A fitted model's guesses for known or invented materials (not calculations).

Q: What does ML-DFT-r2SCAN give for RuPd3Pt12 [P4/mmm]?
A: The estimated band gap is 0.0 eV.

Q: What does ML-DFT-HSE06 give for ZrFeF<sub>7</sub> [P2<sub>1</sub>/c, no. 14]?
A: The estimated band gap is 5.4 eV.

Task: estimate the ML-r2SCAN+U result for Ag2MnO3 [C2/m].
Answer: mean electron effective mass 1.1 electron masses

Q: What does ML-DFT-r2SCAN give for GaNiCoGe<sub>2</sub> [P3m1, no. 156]?
A: The formation energy is -0.1 eV per atom.